Every entry in this file is a machine-learned estimate of what the listed functional would return, not a calculated or measured result. Some random noise has been added.

[ML-predicted r²SCAN] The work of separation for beryllium(0001) deposited over an amount of B equivalent to 1/4 ML on yttrium diboride (10-11) (aluminium diboride type) (remark: not checked against measurements) is 1.9 J m⁻².
With the ML-predicted r²SCAN functional, the interfacial segregation energy for one Hf atom in an interstitial position at the Hf3Ge2/silicon(001) interface (remark: an idealized interface) works out to -2.28 eV.
Note on one Ag atom in an interstitial position at the zirconium disilicide (C49)/silicon(110) interface (remark: an idealized interface): segregation energy (dopant energy at the best interface site minus that inside the semiconductor) with ML-predicted r²SCAN is -2.3 eV.
If you need the relaxed work of separation (cost per unit area of detaching the film, with the impurity on the more favourable face) for rhodium(111) bonded to Si-terminated lanthanum oxyorthosilicate (010) (X1 oxyorthosilicate type) with 4.8 atoms of O per square nanometre in between (remark: this method failed a lab check: a work of adhesion's change between two substrates), ML-predicted r2SCAN+rVV10 gives 1.25 J m⁻².
Applied to tantalum nitride (10-10) (tungsten carbide structure) coated with tin(100), with Cr at 0.38 monolayer coverage at the boundary (remark: not checked against measurements), ML-predicted r²SCAN gives the separation energy per unit area (after relaxation, impurity kept on the side that minimizes the energy) as 1.1 J m⁻².
With the ML-predicted r²SCAN functional, the film-substrate work of separation (including relaxation, with the impurity remaining on the surface where it is more stable) for nickel monoaluminide (110) bonded to yttrium oxyfluoride (0001) (rhombohedral oxyfluoride type) with 4.0 atoms of F per square nanometre in between (remark: not checked against measurements) works out to 0.5 J m⁻².
The value we adopt for the ML-predicted r²SCAN interface segregation energy of B on the Si sublattice at the buried interface of zirconium disilicide-covered SiGe(110) (remark: an idealized interface) is -1.4 eV.
Here the interface segregation energy (lowest-energy interface site minus semiconductor bulk site) for the Zr interstitial at the boundary between SiGe(001) and a film of ScPt (relaxed from COD 1523662) (remark: an idealized interface) is given by ML-predicted r²SCAN as -1.7 eV.
Within the ML-predicted HSE approximation, the complex binding energy (neutral pair from neutral constituents, positive means attraction) for H on O's site next to interstitial Hf in rutile SnO2 (P42/mnm) takes the value 0.8 eV.
For the bulk-to-interface transfer energy (dopant energy at the best interface site minus that in the semiconductor) of a single Be atom replacing Si at the interface that SiGe(001) forms with a-ScTaO4 (remark: an idealized interface; a learned potential made the glass), ML-predicted r²SCAN yields -0.98 eV.
Evaluating the E_bind for neutral pair from neutral constituents (energy released on pairing) for the Cu-vacancy pair (Cu_Ge–v_Ge) in zinc-blende Si₀.₅Ge₀.₅ (an ordered alloy) with ML-predicted HSE gives about 0.8 eV.
Method: ML-predicted r²SCAN; property: interfacial work of separation (both surfaces relaxed, impurity retained by the one that binds it more strongly); structure: a film of cobalt(0001) on SrO-terminated strontium titanate (001) (cubic perovskite type) with B at 5.3 atoms per nm² at the interface (remark: not checked against measurements); value: 2.61 J m⁻².
The ML-predicted r2SCAN+rVV10 value of the interfacial work of separation (both surfaces relaxed, impurity retained by the one that binds it more strongly) for an interface holding 0.10 ML of S between cobalt aluminide (110) and magnesium oxide (001) (rock salt type) (remark: this method failed a lab check: a work of adhesion's change between two substrates) is 0.3 J m⁻².
The value we adopt for the ML-predicted HSE binding energy (neutral pair from neutral constituents, > 0 is attractive) of Mn on Ti's site next to Ni on Ti's site in anatase TiO2 (I41/amd) is 0.7 eV.
According to ML-predicted r2SCAN+rVV10, the relaxed separation energy per unit area for copper(001) on pentatungsten trisilicide (101) (W5Si3 type) with 13.5 atoms/nm² of C between them (remark: this method has passed no lab check, and failed one on pairs that react) equals 2.3 J m⁻².
For Te on Se's site next to interstitial Ta in 2H-WSe2 (P63/mmc), ML-predicted HSE gives the pair binding energy (neutral pair from neutral constituents, isolated defects minus complex) as 0.1 eV.
In the case of a single Zn atom replacing Si at an interface site in the molybdenum/SiGe(001) stack (remark: an idealized interface), the segregation energy (minimum dopant energy over interface sites minus its energy within the semiconductor) from ML-predicted r²SCAN is -1.1 eV.
If ML-predicted HSE is used for Br on O's site next to Mg on Cu's site in Cu2O (Pn-3m), the resulting binding energy for neutral pair from neutral constituents (isolated defects minus complex) is 1.1 eV.
